At the ML model of a dielectric-dependent hybrid+SOC level, NaSbO3/LaAl0.75Y0.25O3 on Ba0.5Sr0.5TiO3(001) (remark: this method failed a lab check) shows a valence-band offset (NaSbO3 minus LaAl0.75Y0.25O3) of -0.7 eV.